formula  space group  system  theory  remark  result
Ba3PbZr2O9  P-3m1  (10-10) surface  ML-DFT-r2SCAN  -  ionization potential 5.48 eV
KPb2Cl5  I4/mcm  neutral K vacancy, K-rich  ML-r²SCAN+rVV10  -  defect formation energy 5.67 eV
a-Si₀.₇₄Sr₀.₁₅Y₀.₁₁O₁.₆₆₄N₀.₀₈₈  -  -  ML-DFT-r2SCAN  a learned potential made the glass  formation energy -2.97 eV/atom
amorphous 77.3SiO₂·22.7La₂O₃  -  -  an ML model of a learned potential  -  density 3.90 g/cm³
Ni₃Si(110)/KNdS₂(10-14) stack  -  -  ML-r²SCAN+rVV10 with HSE06 band edges  this method failed a lab check; 4f levels left out  electron barrier 0.80 eV
monoclinic K₂TiI₄F₂  C2/m, #12  -  ML-r²SCAN+rVV10  -  hole mass 0.70 m_e
SrCa2P2  P-3m1  -  ML-DFT-HSE06  -  electronic permittivity 5.88
amorphous Ga49Hf42Al9 oxide  -  -  ML-r²SCAN+rVV10  a learned potential made the glass  Young's modulus 130 GPa